A fitted model's guesses for materials that may not exist:

ML-hybrid DFT (HSE06) gives Ge0.03As0.52Te0.23Se0.22 glass (remark: a learned potential made the glass) a predicted bandgap without tail states of 1.67 eV.